Predictions of a model fitted to DFT for possibly hypothetical materials (not first-principles results)

With ML-r²SCAN+rVV10 with HSE06 band edges, we obtain for the rock-salt NdN(100)/TiO2(110) (P42/mnm) heterointerface (remark: 4f levels left out) a VBO (NdN relative to TiO2) of 2.86 eV.
Calculations on orthorhombic Au2V [Pnma, no. 62] with ML-r2SCAN yield a shear modulus of 47.5 GPa.
Calculations on FeMgMnO4 [Amm2] with ML-r2SCAN (remark: without LO-TO splitting) yield an ω_max(Γ) of 679 cm-1.
Calculations on tetragonal GeS8Si3 [P-4, no. 81] with ML-HSE06 yield a predicted energy gap of 3.36 eV.
Calculations on InAs/In0.125Ga0.875As on InP(001) with ML-HSE06 + SOC (remark: this method failed a lab check) yield a VBO (InAs relative to In0.125Ga0.875As) of 0.02 eV.
With ML-HSE06, we obtain for Cr_Si in orthorhombic magnesium silicon nitride [Pna21, no. 33] (remark: further charges may be stable) a charge-state transition level (+1/0) referenced to the VBM of 1.14 eV.
Calculations on V_Ta in monoclinic strontium pyrotantalate [C2/m, no. 12] with ML-HSE06 (remark: further charges may be stable) yield a charge-state transition level (0/-1) referenced to the VBM of 2.65 eV.
Calculations on the (011) face of monoclinic N6P3Ti [C2, no. 5] (from the bulk band edges) with ML-r²SCAN+rVV10 yield a VBM depth below vacuum of 5.91 eV.
With ML-r²SCAN with HSE06 band edges, we obtain for Cu vacancy in RbCu3Te2 [C2/m] (remark: further charges may be stable) a charge-state transition level (0/-1) referenced to the VBM of 0.04 eV.
With ML-r2SCAN, we obtain for orthorhombic AsF2KO2 [Pnma, no. 62] a bulk elastic modulus of 19.3 GPa.
Calculations on tetragonal CdS4Sr2Zn [I-42m, no. 121] (evaluated at temperature T = 300 K) with ML-r2SCAN yield a monoisotopic lattice thermal conductivity of 1.69 W/m-K.
Calculations on In0.5625Ga0.4375As0.0625P0.9375/In0.0625Al0.9375As on GaSb(001) with ML-HSE06 + SOC (remark: this method failed a lab check) yield a CBO (In0.0625Al0.9375As relative to In0.5625Ga0.4375As0.0625P0.9375) of 0.36 eV.
Calculations on amorphous Al0.84Hf0.13Zr0.03O1.58 with ML-r²SCAN+rVV10 (remark: a learned potential made the glass) yield a density (d) of 4.34 g/cm³.
Calculations on P63/m Nb3Se4(10-10) on P21/c HfO2(10-1) with ML-r²SCAN+rVV10 with HSE06 band edges (remark: this method failed a lab check) yield a φ_Bn of 1.53 eV.
With ML-PBEsol, we obtain for trigonal Ag7BiRu [P3m1, no. 156] a predicted energy gap of 0.00 eV.
Calculations on the (100) face of orthorhombic palladium tetrafluoride [Fdd2, no. 43] (from the bulk band edges) with ML-HSE06 yield a VBM depth below vacuum of 10.90 eV.
With ML-r2SCAN, we obtain for La4MnSSe6 [P63mc] (at 300 K) a monoisotopic lattice thermal conductivity of 0.56 W/m-K.
Calculations on orthorhombic MgPdZn [Imma, no. 74] with ML-r2SCAN yield a bare plasma frequency ω_pl of 6.09 eV.
Calculations on triclinic C2H13VO12Se2U [P-1, no. 2] with ML-r²SCAN+rVV10 yield a bulk elastic modulus of 25.9 GPa.
Calculations on Sb3Y on amorphous HfO2 with 7 O/nm² between them with ML-r2SCAN (remark: a learned potential made the glass; this method failed a lab check) yield an effective metal work function of 4.47 eV.
With ML-r²SCAN+rVV10 with HSE06 band edges, we obtain for the orthorhombic ScGe2(010)/tetragonal NiSi3P4(102) contact (remark: this method failed a lab check) a φ_Bn of 0.49 eV.
Calculations on hexagonal Cr2N6Ta3V [P-6m2, no. 187] with ML-r2SCAN yield a shear modulus of 198 GPa.
Calculations on the Ba–Nb antisite pair in orthorhombic barium metaniobate [Imma, no. 74] (charge: 0) with ML-r2SCAN yield a close anti-site pair energy of 5.19 eV.
With ML-r²SCAN and r²SCAN+rVV10, we obtain for monoclinic FeK4Te3 [C2/m, no. 12] a static dielectric constant of 7.5.
Calculations on cubic Pd2Ru3Sr5 [I213, no. 199] with ML-r2SCAN yield an electron-phonon resistivity at 300 K of 72 μΩ·cm.
Calculations on the (10-10) surface of Gd3AlVS7 [P63] with ML-r²SCAN+rVV10 yield a surface energy σ of 0.98 J/m^2.
Calculations on a bilayer of MgCd3Cl2(OH)6 with ML-r²SCAN+rVV10 (remark: this method failed a lab check) yield an interlayer separation energy of 0.466 J/m^2.
With ML-r2SCAN, we obtain for crystalline AuTc on amorphous ZrO2 (remark: a learned potential made the glass) an unrelaxed work of separation of 1.46 J/m^2.
Calculations on orthorhombic AuBa4Cu5 [Amm2, no. 38] with ML-PBEsol yield a shear modulus of 13.5 GPa.
With ML-DD-RSH-CAM, we obtain for C on N's site in ZnBeGe2N4 [I-4] (remark: further charges may be stable) a charge-state transition level (+1/0) referenced to the VBM of 0.34 eV.
Calculations on RbKTeF6 [P3] with ML-r2SCAN yield a static dielectric constant of 7.7.
Calculations on the (112) face of tetragonal Ag4Au3Ba2In [P-4m2, no. 115] with an ML model of the study of adsorption in HSE06 (starting from r²SCAN's structures) yield a ΔE_ads(CO) at the HSE06 level of -0.43 eV.